Surrogate-model predictions

formula  case  theory  binding energy (positive if they attract) (Al_La(0) + Te_O(+4) → Al_La–Te_O(+4)) [eV]
hexagonal La2O3  1NN complex of one Te atom in place of a host O atom with the Al-on-La substitution  ML-HSE06  1.96